Machine-learning estimates for known or invented materials (not first-principles results)

Calculations on Ca4Hf3Ga11Cu8Rh8 in P-4m2 with ML-r2SCAN yield an average acoustic velocity of 2.6 km s⁻¹.
Calculations on Mg₃PdY₄ in #123 with ML-r2SCAN yield an average acoustic velocity of 2.7 km s⁻¹.
With ML-r2SCAN, we obtain for InMg₇ in #225 an average acoustic velocity of 3.4 km s⁻¹.
Calculations on CaTiPt in P4/nmm with ML-r2SCAN yield an average acoustic velocity of 2.3 km s⁻¹.